Output of a DFT surrogate for possibly hypothetical materials

With ML-DFT-r2SCAN, we obtain for V3MoMn2 [P4/mmm] an energy of formation of -0.14 eV per atom.